Q: What does ML-r²SCAN give for La2CaS (P-4m2)?
A: The stiffness coefficient c66 is 18.2 GPa.

Q: What does ML-r²SCAN give for Na4SiO4 (P42/n) (at 300 K)?
A: The median lifetime of heat-carrying phonons is 4.10 ps.